compound  symmetry  case  theory  remark  result
AgIn3Sb2Te2  P-4m2, No. 115  (001)-oriented surface  ML-r2SCAN+rVV10  -  IP 5.44 eV
CaRhZrNbO7  C2/c  -  ML-r2SCAN+U  -  effective hole mass 3.4 m₀
Nb2CrGaPt9  R-3m, No. 166  -  ML-DFT (r2SCAN)  -  modulus of rigidity (G) 92 GPa
Mg4CdS5  I4/m  -  ML-DFT (LDA)  -  heat of formation -1.42 eV/atom
HfAl8C7  R3m, No. 160  neutral Vac_Al defect, aluminum-rich environment  ML-DFT (r2SCAN)  -  formation enthalpy 3.75 eV
interface between Pb3Mg and a-HfO2, interfacial oxygen 7 nm⁻²  -  -  ML-DFT (r2SCAN)  a learned potential made the glass  rigid work of separation 3.43 J/m2
glassy Y23Te77 (at.%)  -  -  ML-r2SCAN with HSE06's shift  a learned potential made the glass; this method failed a lab check  predicted Tauc gap energy ET 1.03 eV
Ag3IF2  C2/m, No. 12  (001)-oriented surface  ML-DFT (r2SCAN)  -  E_surf 0.16 J/m2
Al7Se10  R32, No. 155  -  ML-r2SCAN+rVV10, quasi-harmonic to first order  -  r²SCAN orientation-averaged coefficient of linear thermal expansion at room temperature 8.5 10⁻⁶/K
CsNa2Hf4Zr2N9  C2/m  -  ML-DFT (r2SCAN)  -  predicted electronic band gap 1.62 eV
PmAg  Cmcm, No. 63  (010)-oriented surface  ML-DFT (r2SCAN)  -  E_surf 0.86 J/m2
In0.625Al0.1875Ga0.1875P/In0.5Al0.4375Ga0.0625P heterojunction, (001) orientation, at the in-plane lattice constant of GaAs0.8125P0.1875  -  -  ML-HSE06 + SOC  this method failed a lab check  conduction band offset of In0.5Al0.4375Ga0.0625P with respect to In0.625Al0.1875Ga0.1875P -0.04 eV
LiYMo2O8  P2/c  -  ML-DFT (r2SCAN)  -  conduction-band effective mass 4.6 m₀
AgTaO3/K0.5Na0.5NbO3 heterojunction, (001) orientation, at the in-plane lattice constant of CaHf0.25Sn0.75O3  -  -  an ML model of a dielectric-dependent hybrid + SOC  this method failed a lab check  conduction band offset of K0.5Na0.5NbO3 with respect to AgTaO3 -0.70 eV
LaSi2  P6/mmm, No. 191  (10-11)-oriented surface  ML-r2SCAN+rVV10  -  WF 3.75 eV
Ba2SmMgN3  P2_12_12_1, No. 19  -  ML-DFT (r2SCAN)  -  static dielectric constant ε0 26.6
Ca2GeSe4  P21/m  -  ML-DFT (r2SCAN)  -  modulus of rigidity (G) 15.5 GPa
Sc2AlMoO7  C222_1, No. 20  -  ML-r2SCAN+U  -  conduction-band effective mass 1.97 m₀
ScPSe3S  P-1, No. 2  Cl_Se defect  ML-r2SCAN+rVV10 with HSE06 band edges  further charges may be stable  (0/-1) level relative to the valence band maximum 1.26 eV
La2Ti2SiO9  C2/m  -  ML-hybrid DFT (HSE06)  -  predicted electronic band gap 4.12 eV
amorphous Hf92Al8 oxynitride with 38% N  -  -  ML-r2SCAN with HSE06's shift  a learned potential made the glass; this method failed a lab check  predicted Tauc gap energy ET 3.51 eV
glassy La0.81Zr0.19O1.48N0.08  -  -  ML-DFT (r2SCAN)  a learned potential made the glass  total dielectric constant (electronic + ionic) 26.7
MnTe2O4  P4_2/mbc, No. 135  at 300 kelvin  ML-r2SCAN+U  -  lattice contribution to thermal conductivity in the isotopically pure limit 2.28 W/m·K
Ba2Li2Te3  C2/m  (10-1) surface  ML-DFT (r2SCAN)  -  IP 4.58 eV
Zn11I2O18  P-3, No. 147  -  ML-DFT (r2SCAN)  -  heat of formation -1.20 eV/atom
stack with a mixed oxide of lithium (75%) and silver (25%) between amorphous SiO2 and amorphous HfO2  -  -  ML-DFT (r2SCAN)  a learned potential made the glass; this method failed a lab check; the HfO2 is largely crystalline  ΔVth -1.050 V
Ba2Ge3  Immm, No. 71  -  ML-DFT (r2SCAN)  -  ωp 3.29 eV
PbBi3  P-3m1  Bi and Pb on each other's sites, charge: 0  ML-DFT (r2SCAN)  -  formation energy of a close antisite pair 0.10 eV
Ca2ZnTe3  Cmcm  -  ML-DFT (r2SCAN)  -  ε∞ 6.50
Fe2Ga2SiC6  Cmmm, No. 65  (061)-oriented surface  ML-DFT-PBEsol  -  WF 4.49 eV
WMo on amorphous HfSiO4  -  -  ML-DFT (r2SCAN)  a learned potential made the glass; this method failed a lab check  eWF 4.18 eV
a-Sm0.6P0.4O1.16N0.5 in contact with 4H-SiC  -  -  ML-r2SCAN with hybrid band edges  a learned potential made the glass; this method failed a lab check; 4f levels left out  conduction band offset of Sm0.6P0.4O1.16N0.5 with respect to 4H-SiC 1.35 eV